Estimates only: a machine-learned model predicted what each named method would give, and no value below is a calculation or measurement. Some random noise has been added.

The ML-r²SCAN+rVV10 prediction for the relaxed film-substrate work of separation of Na (110) deposited over N at 9.0 atoms per nm² on OsB2 (110) (remark: this method has passed no lab check, and failed one on pairs that react) is 2.58 J/m^2.
Turning to the Sb (0001)/RuB2 (110) interface with 5.3 H atoms per square nanometre (remark: not checked against measurements), the ML-DFT-r2SCAN work of separation (relaxed separated slabs minus the joined interface, per unit area, with the impurity on its preferred side) amounts to 0.7 J/m^2.
With ML-r²SCAN+rVV10, the work of adhesion (energy per area to part the interface into relaxed surfaces, leaving the impurity where the energy is lower) for an interface holding an amount of O equivalent to 1.29 ML between Sr (111) and Al-terminated V2AlC (0001) (remark: this method has passed no lab check, and failed one on pairs that react) is 0.63 J/m^2.
The ML-r²SCAN+rVV10 number for the relaxed work of separation (impurity left on the energetically preferred surface) of a layer of In (101) on a substrate of Mo2N (100) with 3.0e14 atoms/cm² of S sandwiched between them (remark: this method has passed no lab check, and failed one on pairs that react) is 1.0 J/m^2.
The ML-r²SCAN+rVV10 prediction for the film-substrate work of separation (including relaxation, with the impurity remaining on the surface where it is more stable) of a film of Pb (001) on Ti-terminated Ti2AlC (0001) with an amount of Mg equivalent to 1.62 ML at the interface (remark: this method has passed no lab check, and failed one on pairs that react) is 1.40 J/m^2.
The relaxed separation work obtained with ML-r²SCAN+rVV10 for W (110) in contact with Ta2B (101) across an interface containing 4.6e14 atoms/cm² of H (remark: this method has passed no lab check, and failed one on pairs that react) is about 4.29 J/m^2.
This section concerns the W (110)/polar orthorhombic hafnia-type HfO2 (210) interface with Cr at 1/3 monolayer coverage (remark: this method failed a lab check: a work of adhesion's change between two substrates), whose impurity-modified work of separation in ML-r²SCAN+rVV10 is 2.3 J/m^2.
The table lists the ML-DFT-r2SCAN separation energy per unit area (after relaxation, impurity kept on the side that minimizes the energy) for CuAu (101) on Hf-terminated HfB2 (0001) with S at a dose of 1.2e15 cm^-2 trapped beneath the film (remark: not checked against measurements) as about 0.6 J/m^2.
Evaluating the film-substrate work of separation (including relaxation, with the impurity remaining on the surface where it is more stable) for the Ta (110)-on-Ti5Si3 (10-10) interface carrying a sheet density of 9.2e14 Ti atoms per cm² (remark: not checked against measurements) with ML-DFT-r2SCAN gives 3.44 J/m^2.
ML-r²SCAN+rVV10 | the Cd (0001)-on-tetragonal zirconia-type ZrO2 (101) interface carrying 4.4e14 atoms/cm² of N (remark: this method failed a lab check: a work of adhesion's change between two substrates) | relaxed work of separation (impurity left on the energetically preferred surface) | about 0.9 J/m^2
Density functional theory with ML-DFT-r2SCAN puts the relaxed work of separation (impurity left on the energetically preferred surface) for RuO2 (110) coated with Ag (111), with Ti at 6.8 atoms per nm² at the boundary (remark: not checked against measurements) at 0.4 J/m^2.
Density functional theory with ML-DFT-r2SCAN puts the work of separation (relaxed, with the impurity staying on whichever surface gives the lower energy) for a film of Pt (111) on LiCl (110) with N at a coverage of 0.73 ML at the interface (remark: not checked against measurements) at 0.4 J/m^2.
Using ML-DFT-r2SCAN, we find that the relaxed work of separation (impurity left on the energetically preferred surface) for the Pt (001)/IrO2 (100) boundary decorated with 3.5 N atoms per square nanometre (remark: not checked against measurements) is 1.83 J/m^2.
Within the ML-DFT-r2SCAN approximation, the separation energy per unit area (after relaxation, impurity kept on the side that minimizes the energy) for Pt (001) deposited over 12.1 atoms of B per square nanometre on SrMoO4 (112) (remark: not checked against measurements) takes the value 0.88 J/m^2.
ML-DFT-r2SCAN | an overlayer of Sr (111) on Ta2C (01-11) with 1.4e15 S atoms per square centimetre at the buried interface (remark: not checked against measurements) | work of separation (relaxed separated slabs minus the joined interface, per unit area, with the impurity on its preferred side) | about 2.1 J/m^2
